Approximate values: calculated results with some random noise added.

In this work, the conduction-band offset (film minus the substrate) for Pmn21 Ag3PS4(010) on R-3m CaCN2(11-20) at the approximate r2SCAN+rVV10 with HSE06 band edges level is -1.7 eV.
For B on C's site next to Ge on C's site in C (Fd-3m), the E(d = 2.52 Å) − E(nearest pair) for q = -1 (lowest found) at the approximate r²SCAN level of theory is about -1.05 eV.
At the approximate HSE06 level, the association energy (energy released on pairing) for E_F at the VBM for Y on Al's site next to a vacancy of Al in wurtzite AlN (P63mc) (remark: Y_Al–v_Al(+1) can rearrange into a lower defect; Y_Al–v_Al can rearrange into a lower defect; the host may rearrange around Y_Al–v_Al(+1); v_Al can rearrange into a lower defect) is about -0.22 eV.
Density functional theory with approximate r2SCAN+rVV10 puts the work of interfacial separation for the cubic BN (110)/tetragonal PdS (101) interface at about 1.3 J m-2.
